In place of calculations or measurements, all entries below give a machine-learned model's estimate of what the named method would yield. Some random noise has been added.

According to surrogate r2SCAN+rVV10, the film-substrate work of separation (including relaxation, with the impurity remaining on the surface where it is more stable) for the Sr(001)/ZrC(001) (rock salt structure) stack with 1.0e15 H atoms per square centimetre between the layers (remark: this method has passed no lab check, and failed one on pairs that react) equals 1.10 J/m².
Surrogate r2SCAN impurity-modified work of separation for Zr-ended 211 MAX-type Zr2SnC(0001) coated with Cr(110), with S at an areal density of 9.2 nm^-2 at the boundary (remark: not checked against measurements): 2.8 J/m2.
Method: surrogate r2SCAN+rVV10; property: relaxed separation energy per unit area; structure: Ag(111) on LaScO3(001) (orthorhombic perovskite structure) with 3.6 atoms of Al per square nanometre between them (remark: this method failed a lab check: a work of adhesion's change between two substrates); value: 1.3 J/m2.
Checked the surrogate r2SCAN+rVV10 relaxed separation work (lower of the values for leaving the impurity on the film or on the substrate) for the Cu(111)/HfO2(111) (baddeleyite structure) boundary decorated with 8.2 atoms of S per square nanometre (remark: this method failed a lab check: a work of adhesion's change between two substrates) and got about 0.72 J/m2.
The surrogate r2SCAN functional places the work of adhesion (energy per area to part the interface into relaxed surfaces, leaving the impurity where the energy is lower) for an overlayer of Ni(001) on ZrO2(101) (tetragonal zirconia structure) with an amount of S equivalent to 0.20 ML at the buried interface (remark: not checked against measurements) at 0.2 J/m2.
Within the surrogate r2SCAN approximation, the relaxed work of adhesion for the Pt(111)-on-SiO2(001) (α-cristobalite structure) interface carrying Mg at an areal density of 10.4 nm^-2 (remark: not checked against measurements) takes the value about 2.1 J/m².
Next is the Cu(111)/Hf-ended aluminium diboride-type HfB2(0001) junction incorporating 2.6e14 atoms/cm² of N (remark: not checked against measurements), where surrogate r2SCAN puts the relaxed film-substrate work of separation at about 3.17 J/m².
At the surrogate r2SCAN+rVV10 level, the relaxed separation work for rock salt-type HfN(001) covered first with F at a coverage of 0.50 ML and then with NiAl(110) (remark: this method has passed no lab check, and failed one on pairs that react) is 0.91 J/m².
Surrogate r2SCAN work of adhesion (energy per area to part the interface into relaxed surfaces, leaving the impurity where the energy is lower) for Ti-ended aluminium diboride-type TiB2(0001) coated with CuAu(101), with 1.3e15 atoms/cm² of O at the boundary (remark: not checked against measurements): 0.5 J/m2.
Method: surrogate r2SCAN; property: relaxed film-substrate work of separation; structure: CuAu(101)/molybdenum disilicide-type WSi2(101) with C at 4.6 atoms per nm² between film and substrate (remark: not checked against measurements); value: 1.9 J/m².
